Task: estimate the ML-r²SCAN with HSE06 band edges result for the point defect Li$_{\mathrm{Zn}}$ in tetragonal NaZnP (P4/nmm) (remark: further charges may be stable).
Answer: transition level ε(0/-) measured from the VBM 0.02 eV

Q: What does ML-r²SCAN with HSE06's shift give for amorphous Ge29Se40Te31 (remark: a learned potential made the glass; this method failed a lab check)?
A: The predicted E$_{g}$ (Tauc) is 0.98 eV.

Task: estimate the ML-GW (G₀W₀@r²SCAN) result for tetragonal ordered Cd$_{0.25}$Zn$_{0.75}$S (P$\bar{4}$m2).
Answer: predicted band-gap energy 3.22 eV

Q: What does ML-r²SCAN+rVV10 on a learned potential's paths give for Cd hopping between interstitial positions in cubic cadmium(II) selenide (CdSe) (F$\bar{4}$3m) (ion charge: 2, path: the easiest)?
A: The E$_{mig}$ is 0.49 eV.

Task: estimate the ML-r2SCAN meta-GGA result for orthorhombic Hf$_{3}$TaNb$_{2}$Mo$_{6}$Rh$_{2}$ (Immm).
Answer: predicted band-gap energy 0.00 eV

Q: What does ML-r²SCAN+rVV10 with HSE06 band edges give for a film of Ta(110) on BN(0001) (layered boron nitride type)?
A: The barrier height Φ$_{Bn}$ is 3.27 eV.

Task: estimate the ML-r2SCAN meta-GGA result for monoclinic Yb$_{3}$Al$_{8}$Cr$_{3}$Cd$_{3}$ (C2/m).
Answer: modulus of rigidity (G) 50 GPa

Q: What does an ML model of the study of adsorption in HSE06 (starting from r²SCAN+rVV10's structures) give for rhombohedral In$_{15}$TaO$_{24}$(0001) surface (R$\bar{3}$)?
A: The hydrogen adsorption energy calculated with the HSE06 hybrid functional is -0.37 eV.

Task: estimate the ML-r²SCAN+rVV10 result for orthorhombic K$_{2}$PbTe$_{4}$(101) surface (Pnma).
Answer: IP 4.14 eV

Q: What does ML-r2SCAN meta-GGA give for non-crystalline Ta$_{35}$As$_{42}$Nb$_{4}$S$_{19}$ (remark: a learned potential made the glass)?
A: The low-frequency dielectric constant is 18.5.

Task: estimate the ML-r2SCAN meta-GGA result for tetragonal Cs$_{2}$SrGeO$_{4}$ (I$\bar{4}$).
Answer: high-frequency dielectric constant ε$_{∞}$ (r2SCAN) 3.01

Task: estimate the ML-r2SCAN meta-GGA result for monoclinic Li$_{4}$Sn$_{5}$O$_{12}$(100) surface (C2/c).
Answer: IP 6.48 eV

Task: estimate the ML-r2SCAN meta-GGA result for trigonal Cs$_{3}$YSb$_{2}$O$_{6}$ (P$\bar{3}$m1) (at 300 K).
Answer: isotopically pure lattice thermal conductivity 2.52 W/m-K

Task: estimate the ML-DD-RSH-CAM result for Cr on Ti's site in K2TiO3 (Cmcm) (remark: further charges may be stable).
Answer: transition level ε(+/0) measured from the VBM 2.65 eV

Task: estimate the ML-r²SCAN with HSE06 band edges result for O vacancy in BaSrAlNbO6 (F-43m) (remark: further charges may be stable).
Answer: transition level ε(+/0) measured from the VBM 3.95 eV

Task: estimate the ML-r²SCAN+rVV10 with HSE06 band edges result for the Mg$_{2}$NF(101)/SrAu$_{2}$O$_{4}$(100) heterojunction.
Answer: VBM of Mg$_{2}$NF relative to SrAu$_{2}$O$_{4}$ 0.97 eV